{"formula": "Ag2RuAl6Si4", "sg": "R-3m, no. 166", "xc": "ML-r²SCAN", "shear wave velocity [km s⁻¹]": 3.12}
{"formula": "V4NiP4Au3", "sg": "P-42m, no. 111", "xc": "ML-r²SCAN", "shear wave velocity [km s⁻¹]": 2.36}
{"formula": "Y4IrSn3", "sg": "P3m1, no. 156", "xc": "ML-r²SCAN", "shear wave velocity [km s⁻¹]": 2.24}
{"formula": "Pt6GaSn", "sg": "P-6m2", "xc": "ML-r²SCAN", "shear wave velocity [km s⁻¹]": 1.80}